Approximate values from a learned model for known or invented materials.

ML-r²SCAN with HSE06's shift gives amorphous Ge39Pb39Te22 oxide (remark: a learned potential made the glass; this method failed a lab check) a predicted Eg (Tauc) of 3.7 eV. ML-DFT (r2SCAN) gives Y3In6Ga4Cu5Ni3 in P-31m, No. 162 an unscreened plasma frequency ωp from the r²SCAN functional of 4.6 eV. ML-r²SCAN+rVV10 gives manganese monoselenide in P-3m1, No. 164 a mean linear CTE at 300 K of 14 10⁻⁶/K. ML-DFT (r2SCAN) predicts that the As2Te2O9(10-14) surface in R-3c, No. 167 has a surface energy per unit area of 0.5 J m⁻². ML-r²SCAN+rVV10 gives the Sr3LaWN5(11-3) surface in P21/c, No. 14 a VBM depth below vacuum of 2.5 eV. ML-DFT (r2SCAN) gives In2Si3GeO11 in P4/mmm (at 300 K) a lattice contribution to thermal conductivity in the isotopically pure limit of 10 W/(m K). ML-r²SCAN+rVV10 predicts that MgSb2In2 in R-3m, No. 166 has a shear modulus G of 20 GPa. ML-HSE06 on a learned potential's paths gives Sn vacancy diffusion in ordered Rb2Sn0.5Ge0.5Se3 in P1, No. 1 (ion charge: 2, path: the easiest) a barrier height for migration of 0.8 eV. ML-DFT (r2SCAN) predicts that a ScRh/AlGaN2(0001) stack has an interfacial energy σ of 1.2 J m⁻². ML-r²SCAN+U predicts that GeIrO3 in P-31m (remark: without LO-TO splitting) has a highest optical phonon frequency at Γ of 722 1/cm. ML-DFT (r2SCAN) gives ZrO2 with a Mo3Zn metal gate, with 7 O/nm² at the interface (remark: a learned potential made the glass) an ideal work of separation with unrelaxed surfaces of 2.8 J m⁻². ML-DFT (r2SCAN) gives BeZnGa3Sb3S2 in Pmn21, No. 31 a K0 of 61 GPa. ML-DFT (r2SCAN) predicts that LuY(PO4)2 in I-4m2 (remark: without LO-TO splitting) has a highest optical phonon frequency at Γ of 1084 1/cm. ML-hybrid DFT (HSE06) predicts that InSnO4 in Cmmm has a formation energy per atom of -1.4 eV per atom. ML-r²SCAN+U predicts that Ba and Zn on each other's sites in Ba3ZnCoO6 in C2/c (charge: 0) has a formation energy of a close antisite pair of 3.0 eV. ML-r²SCAN+rVV10 with HSE06 band edges predicts that a RuO2(110) contact to single-layer WSi2N4 (remark: this method failed a lab check) has an electron barrier height of 2.1 eV. ML-r²SCAN+rVV10 gives bilayer TaMnTe3 (remark: this method failed a lab check) an energy per unit area required to separate the layers of 0.33 J m⁻². ML-r²SCAN+rVV10 predicts that Rh(111) in contact with rutile-type SnO2(100) (remark: this method failed a lab check) has a reversible work per unit area to separate the interface into two free surfaces of 1.8 J m⁻². ML-r²SCAN+rVV10 predicts that Zn(0001) on KBr(110) (rock salt structure) (remark: this method failed a lab check) has a reversible work per unit area to separate the interface into two free surfaces of 0.3 J m⁻². ML-r²SCAN+rVV10 with HSE06 band edges gives P-3m1 BaMg2As2(0001) on P21 Te2O5(001) an Ev(film) - Ev(substrate) of 2.8 eV. ML-DFT (r2SCAN) predicts that Sc15Pd2Se16 in I4/mmm, No. 139 has a predicted band gap of 0.0 eV. ML-DFT (r2SCAN) predicts that Tutton salt Tl2Mn(SeO4)2·6H2O has a mh* of 23 mₑ. an ML model of a dielectric-dependent hybrid + SOC predicts that the junction between SrTiO3 and BaxSr1−xZrO3 (x = 0.5), coherently strained to (001)-oriented LaAl0.75Sc0.25O3 (remark: this method failed a lab check) has an Ec(second layer) - Ec(first layer) of 1.4 eV. ML-RPBE gives the (511) surface of CaEu2Au2 in Cmmm a ΔE_N (RPBE) of -0.8 eV. ML-DFT (r2SCAN) gives CeCuB9 in I4/mmm, No. 139 a mean linear CTE at 300 K of 6 10⁻⁶/K. ML-DFT (r2SCAN) gives AlGeO3F in P-62c, No. 190 a mh* of 6 mₑ. ML-DFT (r2SCAN) gives Ba4OsRuSe5S5 in P-1, No. 2 an isotropic average of the lattice thermal conductivity tensor at 300 K without isotopic disorder (phonon Boltzmann equation, r2SCAN meta-GGA) of 0.8 W/(m K). ML-DFT (r2SCAN) predicts that Cs3Ge in I-43m, No. 217 has a shear modulus G of 3.6 GPa. ML-DFT (r2SCAN) gives a Zr5Te4/Si(111) stack, with Pd segregation an interfacial energy σ of 0.1 J m⁻². ML-DFT (r2SCAN) predicts that a-W43B38Mg8P11 (remark: a learned potential made the glass) has an energy of formation from the elements of 0.0 eV per atom. ML-hybrid DFT (HSE06) predicts that BaLa2MgO5 in Immm, No. 71 has an electronic part of the relative permittivity (εel) of 4.0. ML-r²SCAN+rVV10 predicts that the (10-11) surface of BaYO2 in R-3m has a surface energy per unit area of 0.9 J m⁻².